Approximate values from a learned model for materials that may not exist:

crystal  space group  system  theory  remark  result
SrAl4O7 (strontium dialuminate)  C2/c  aluminum-site cobalt (Co_Al)  ML-HSE06  further charges may be stable  transition level above valence band (+1/0) 0.31 eV
Al0.3125Ga0.6875As/AlAs on Ge(110)  -  -  ML-HSE06 + spin-orbit coupling  this method failed a lab check  electron barrier from the first layer into the second -0.16 eV
Ti5C4As  P63/mmc  (10-10) surface  ML-r2SCAN  -  surface energy 1.84 J/m²
Al2O3–Pd3Re interface  -  -  ML-r2SCAN  a learned potential made the glass  unrelaxed work of separation 0.98 J/m²
C18H14BrNO2  Pc  -  ML-HSE06  -  electronic permittivity 3.03
Zn2MgS3  Imm2  temperature: 300  ML-r2SCAN  -  mean lattice thermal conductivity with one isotope of each element at 300 K by the Boltzmann equation in r2SCAN 18.7 W/(m K)
Ba2AlVO6  P-42m  -  ML-r2SCAN  -  hole mass 2.30 m_e
Ta2Ru4O9 (0001) surface  P-3c1  -  ML-r2SCAN  -  ionization potential 4.47 eV
In0.3125Al0.3125Ga0.375P/In0.375Al0.625As0.6875Sb0.3125, pseudomorphic on InP(001)  -  -  ML-HSE06 + spin-orbit coupling  this method failed a lab check  hole barrier from the first layer into the second -0.46 eV
K2TeClF5  P21/c  at 300 K  ML-r2SCAN  -  isotopically pure lattice thermal conductivity 0.57 W/(m K)
ZnTaNbO6  P21212  neutral vacant oxygen site (Va_O), O-rich  ML-r2SCAN  -  formation energy 5.67 eV
Ac2Zn30SnMo2S37  P21/c  -  ML-HSE06  -  estimated band gap 1.23 eV
Zr2IrRuO (110) surface  Cmcm  -  ML-r2SCAN  -  work function 3.62 eV
LaY2GaO6  P21  -  ML-r2SCAN  -  hole mass 3.00 m_e
amorphous 78.8ZrO2·11.5La2O3·6.7Y2O3·3Al2O3  -  -  ML-r2SCAN with HSE06's shift  a learned potential made the glass; this method failed a lab check  estimated Tauc gap 5.23 eV
In0.4375Ga0.5625P/Al0.125Ga0.875As0.75Sb0.25 on AlAs0.4375P0.5625(001)  -  -  ML-HSE06 + spin-orbit coupling  this method failed a lab check  electron barrier from the first layer into the second -0.06 eV